Calculated results with some random noise added

Formula; Space group; Case; Theory; Remark; Result
monoclinic hafnium(IV) oxide; -; lutetium–lithium complex (Lu_Hf–Li_i); approximate DFT-HSE06; -; charge-state transition level (0/+1) referenced to the VBM 0.32 eV
diamond cubic Si; Fd-3m; Au on Si's site next to Sn on Si's site; approximate DFT-HSE06; at or just beyond a band edge in HSE06; charge-state transition level (+1/+2) referenced to the VBM -0.04 eV